{"compound": "Ba2AlSbS5", "space_group": "No. 62", "method": "ML-r2SCAN+rVV10", "hole density-of-states effective mass [m0]": 5.8}
{"compound": "Li14H18F4I2P2S2", "space_group": "No. 2", "method": "ML-r2SCAN+rVV10", "hole density-of-states effective mass [m0]": 5.8}